Output of a DFT surrogate for known or invented materials (not calculations)

As2O5 (space group P2_12_12_1, orthorhombic), Cl dopant on an O site
functional: ML-r2SCAN with HSE06 band edges
remark: further charges may be stable
transition level above valence band (+1/0): 3.48 eV

InAsTe3 (space group R3m), In on As's site
functional: ML-DFT-HSE06
remark: further charges may be stable
transition level above valence band (+1/0): 0.21 eV

Se (space group P3_121, trigonal), substitutional F impurity
functional: ML-DFT-HSE06
remark: further charges may be stable
transition level above valence band (+1/0): 0.30 eV

SrSi7P10 (space group P1, triclinic), Gd dopant on a Sr site
functional: ML-r2SCAN with HSE06 band edges
remark: further charges may be stable; 4f levels left out
transition level above valence band (+1/0): 1.26 eV

V2O5 (space group Pmmn, orthorhombic), Mg interstitial
functional: ML-r2SCAN+rVV10 with HSE06 band edges
remark: further charges may be stable
transition level above valence band (+1/0): 2.96 eV

Ag2CdSnSe3S (space group Cm, monoclinic), Sr dopant on an Ag site
functional: ML-DFT-HSE06
remark: further charges may be stable
transition level above valence band (+1/0): 0.82 eV

In2GeSe2 (space group R3m, rhombohedral), F dopant on a Se site
functional: ML-DFT-HSE06
remark: further charges may be stable
transition level above valence band (+1/0): 0.83 eV

AgBiSe2 (space group R-3m), H on Se's site
functional: ML-r2SCAN with HSE06 band edges
remark: further charges may be stable
transition level above valence band (+1/0): 0.62 eV

AlNO4 (space group C2/m, monoclinic), Cl dopant on an O site
functional: ML-DFT-HSE06
remark: further charges may be stable
transition level above valence band (+1/0): 1.97 eV

BaZrN2 (space group R-3m, rhombohedral), interstitial Ba
functional: ML-r2SCAN with HSE06 band edges
remark: further charges may be stable
transition level above valence band (+1/0): 1.03 eV

PbTiO3 (space group I4/m, tetragonal), Br dopant on an O site
functional: ML-DFT-HSE06
remark: further charges may be stable
transition level above valence band (+1/0): 2.87 eV

NaPbLa5O9 (space group P2_1/c, monoclinic), Mg dopant on a Na site
functional: ML-r2SCAN with HSE06 band edges
remark: further charges may be stable
transition level above valence band (+1/0): 3.29 eV